Read every value below as a machine-learned estimate of what the stated method would give, not as a calculation or measurement. Some random noise has been added.

If ML-estimated HSE06 is used for Nb on a host lattice site in the first coordination shell of a single W atom replacing Si in silicon, the resulting defect binding energy (pair and separate parts all uncharged, positive means bound) is about 3.17 eV.
The table lists the ML-estimated HSE06 pair dissociation energy (energy needed to split the neutral pair into isolated neutral defects) for an extra Cl atom between lattice sites directly beside the La_Ga substitutional defect in GaSb (F-43m) as 1.4 eV.
Estimated relaxed adhesion energy (work per area to split the interface, minimized over which surface keeps the impurity) for the Cu(111)/TiSi-ended Ti5Si3(0001) (Mn5Si3 structure) interface after the addition of an amount of Zr equivalent to 0.56 ML (remark: not checked against measurements) (ML-estimated r2SCAN): 2.9 J/m2.
As for TiN(001) (rock salt structure) coated with Cu(001), with 2.5 atoms/nm² of Cr at the boundary (remark: not checked against measurements), the work of separation with ML-estimated r2SCAN comes out at 1.4 J/m2.
Entry for a complex of one Br atom in place of a host Ge atom and Hf substituting for Si at nearest-neighbour separation in SiGe, ordered as zinc blende (the real alloy is random) (remark: all defects neutral): ML-estimated HSE06 pair binding energy = 2.3 eV.
Question: For Au at an interstitial site and Bi occupying one Ge site side by side in SiGe, ordered as zinc blende (the real alloy is random), what is the defect-pair binding energy (all species neutral, positive for attraction) in ML-estimated HSE06? Answer: 0.57 eV.
Here the interface segregation energy (lowest-energy interface site minus semiconductor bulk site) for substitutional C at the interface of Y2Au on SiGe(110) (remark: an idealized interface) is given by ML-estimated r2SCAN as -1.01 eV.
The ML-estimated r2SCAN functional places the segregation energy (dopant energy at the best interface site minus that inside the semiconductor) for amorphous Nb2O5 on Si(001) with the Ti interstitial at the interface (remark: an idealized interface; a learned potential made the glass) at about -1.32 eV.
Going by ML-estimated r2SCAN, the bulk-to-interface transfer energy (dopant energy at the best interface site minus that in the semiconductor) for one Mn atom in an interstitial position at an interface site in the ErSi (CrB type)/Ge(001) stack (remark: an idealized interface) should be -2.67 eV.
The ML-estimated HSE06 prediction for the binding energy (energy released when two neutral defects form a neutral pair) of interstitial Ru and the In-on-Si substitution side by side in SiGe, ordered as zinc blende (the real alloy is random) is 1.55 eV.
If you need the neutral-state binding energy for an interstitial Ag atom and substitutional F on the Se site in adjacent positions in the bulk 2H-WSe2 lattice, ML-estimated HSE06 gives 0.6 eV.
The ML-estimated HSE06 functional places the interstitial detachment energy (cost of moving the added interstitial far from the cluster, all species neutral) for the W_i defect trapped by a vacancy with two Al on neighbouring lattice sites in silicon at about 2.8 eV.
System: Os(0001) deposited over a sheet density of 7.9e14 B atoms per cm² on Nb2O5(111) (B-type pentoxide structure) (remark: not checked against measurements); functional: ML-estimated r2SCAN; impurity-modified work of separation: 1.99 J/m².
If ML-estimated HSE06 is used for the F_i defect held at a vacancy with two Mg on neighbouring lattice sites in Si (remark: all defects neutral), the resulting binding energy of the added interstitial is about 2.67 eV.
